Within ML-r²SCAN, Ca2B3MoP18Ru6 [P3m1] is found to have a 633 nm reflectance of 42.7 %.
PrCuAs2 [P4/nmm] was studied in ML-r2SCAN+rVV10, where its 633 nm reflectance equals 44.7 %.
Within ML-r2SCAN+rVV10, SnBi2 [C2/m] is found to have a 633 nm reflectance of 88.4 %.
Within ML-r²SCAN, Mg7Cu20Si8Pt28 [Pmmm] is found to have a 633 nm reflectance of 60.5 %.
Co2Mn [I4/mmm] was studied in ML-r²SCAN, where its 633 nm reflectance equals 55.6 %.
Co16Ru47Zn [Cm] was studied in ML-r²SCAN, where its 633 nm reflectance equals 72.6 %.
Within ML-r²SCAN, Sr2Pd3RhSn4 [P-4m2] is found to have a 633 nm reflectance of 66.2 %.
Within ML-r²SCAN, SrCaPd4Si2 [P-6m2] is found to have a 633 nm reflectance of 62.7 %.